Estimates, from a fitted model

For each compound: ML-estimated band gap [eV]; ML-estimated heat of formation [eV/atom]; ML-estimated volume modulus [gigapascals]
C0.92Ge0.08 = 4.23 0.18 340
RbLaP2Se6 = 2.42 -1.01 25
ZrVN3 = 1.49 -1.21 160
Cs2Te0.95Sn0.05Cl6 = 2.81 -1.49 13
Fe1.8527In0.0573P0.0539O3 = 2.26 -1.74 190
Sr2HoAg5S6 (C2/m, monoclinic) = 1.94 -1.17 60
Ca0.4Mg1.6BN2Cl = 4.67 -1.46 73
Ca2Ag3SbO6 = 2.81 -1.72 100
RbTbSe4 = 1.69 -1.33 36
AlBiSeCl3.6I0.4 = 2.19 -1.21 18
Co2Ge0.92Ti0.08O4 = 3.08 -1.67 180
Ge0.2Te0.1Sn0.8Se0.9 = 0.73 -0.40 35
CsEuSiSe4 = 1.51 -1.38 23
Ba3B1.88Sb0.12S6 = 3.00 -1.63 34
Ge0.2MgSn0.8Sr = 0.30 -0.58 41
Li6Sn3Hg3GeSe14 = 1.53 -0.69 34